# Neural-network predictions for possibly hypothetical materials

With ML-r2SCAN, we obtain for the Ti5Ge3–3C-SiC(001) interface an interface energy of 1.95 J/m².

With ML-r2SCAN, we obtain for the ScCu2Ga–Si(001) interface, with interfacial O an interface energy of -0.52 J/m².

With ML-r2SCAN, we obtain for TiSi on CdSe(10-10) an interface energy of 0.44 J/m².

With ML-r2SCAN, we obtain for the ZrRu2–BeTe(001) interface an interface energy of 0.63 J/m².

With ML-r2SCAN, we obtain for the Mg2Au–In2AsP(001) interface an interface energy of 0.31 J/m².

With ML-r2SCAN, we obtain for ScSi on InP(001) an interface energy of -0.32 J/m².

With ML-r2SCAN, we obtain for YH2 on ZnO(0001) an interface energy of -4.75 J/m².

With ML-r2SCAN, we obtain for the NiGe–6H-SiC(000-1) interface an interface energy of 1.72 J/m².

Calculations on MgIn on InP(110) with ML-r2SCAN yield an interface energy of 0.22 J/m².

With ML-r2SCAN, we obtain for the PtSn4–ZnSe(001) interface an interface energy of 0.63 J/m².

Calculations on the Hf2Ga3–Si(001) interface, with interfacial Ga with ML-r2SCAN yield an interface energy of 0.88 J/m².

Calculations on Ta on CdSe(10-10) with ML-r2SCAN yield an interface energy of 0.24 J/m².

With ML-r2SCAN, we obtain for TiSb2 on 4H-SiC(0001) an interface energy of 1.71 J/m².

With ML-r2SCAN, we obtain for the La3Sn7–BP(001) interface an interface energy of 0.49 J/m².

With ML-r2SCAN, we obtain for the Be–β-Ga2O3(001) interface an interface energy of -2.76 J/m².

With ML-r2SCAN, we obtain for RhIn on InAlP2(001) an interface energy of 0.75 J/m².